# ML estimates

* tetragonal Mn4BaGe2 in P42/mnm: ML-DFT-PBEsol G-modulus 46.4 GPa
* Fr6Ba3AlSb12 in P-1: ML-r²SCAN+rVV10 formation energy -0.68 eV per atom
* monoclinic Hf2AlO3 in P21/c, (011)-oriented surface: ML-DFT-r2SCAN surface formation energy 1.31 J/m^2
* monoclinic Ga5CrAl4MnY3 in P21/c: ML-DFT-r2SCAN Drude plasma energy ħΩ_p 2.24 eV
* interface between Cu(001) and CaMoO4(112): ML-r²SCAN+rVV10 with HSE06 band edges n-type Schottky barrier height 0.63 eV
* film of CaI2(0001) on orthorhombic CsPbBr3(010): ML-r²SCAN+rVV10 with HSE06 band edges VBM of CaI2 relative to CsPbBr3 -1.21 eV
* Zr(0001) on YF3(001) (β-YF3 structure): ML-r²SCAN+rVV10 (remark: this method failed a lab check) interfacial work of separation 1.27 J/m^2
* hexagonal B13Mo10N8 in P63/mmc, neutral point defect V_N, N-rich: ML-DFT-PBEsol energy of formation 2.54 eV
* tetragonal CdNbTi2N in P4/mmm: ML-DFT-r2SCAN estimated band gap 0.00 eV
* hexagonal titanium in P63/mmc, nickel dissolved at low concentration: ML-DFT-r2SCAN solution energy E_sol (elemental solute reference) 0.26 eV
* Pbam Bi2Al4O9(001) on C2/m As2Te3(100): ML-r²SCAN+rVV10 with HSE06 band edges VBM of Bi2Al4O9 relative to As2Te3 -1.28 eV
* Ta2AlC deposited on GaN(000-1): ML-r²SCAN with HSE06 band edges (remark: this method failed a lab check) n-type Schottky barrier height 0.91 eV
* rhombohedral ordered PbAs0.25P0.75 in R-3: ML-r²SCAN+rVV10 Tr(κL)/3 of the isotopically pure material at 300 K (BTE, r2SCAN functional) 1.47 W m-1 K-1
* monoclinic Ga2CdBeTeS4 in P21: ML-r²SCAN and r²SCAN+rVV10 low-frequency dielectric constant 9.1
* K2Al2InGaTe2S5 in P-1: ML-DFT-r2SCAN high-frequency relative permittivity 4.57
* Pd6Rh2Au3 in P-1: ML-DFT-r2SCAN Drude plasma energy ħΩ_p 4.09 eV